# A fitted model's guesses for materials that may not exist (not simulated directly)

formula, space group, functional, result
Gd2 Ge5 Hf3 Ho3 Nb2(001) surface, "P4/nmm, #129", an ML model of the study of adsorption in HSE06+D4 (starting from r2SCAN's structures), adsorption energy of HCOO by HSE06+D4 -3.50 eV
Cd1 Ga3(112) surface, "I4/mmm, #139", ML-DFT-r2SCAN, adsorption energy of H by r2SCAN 0.35 eV
Al2 As4 Cu1 Si1(120) surface, "Pmn21, #31", an ML model of the study of adsorption in HSE06 (starting from r2SCAN's structures), adsorption energy of H by HSE06 -0.55 eV
Ga1 Li2(10-12) surface, "P6/mmm, #191", ML-RPBE, adsorption energy of C by RPBE 3.18 eV